Approximate values from a learned model

When C₆H₅Cl₂N (C222₁) is calculated with ML-HSE06, the predicted band gap is 4.54 eV.
When K2Lu2HfO6 (C2/m) is calculated with ML-DD-r²SCANH with spin-orbit coupling, the predicted band gap is 7.24 eV.
When STGS (P321) is calculated with ML-G0W0 with spin-orbit coupling, the predicted band gap is 6.78 eV.
We ran ML-HSE06 on BeAlGaSe4 (P1) and found that its predicted band gap is 3.03 eV.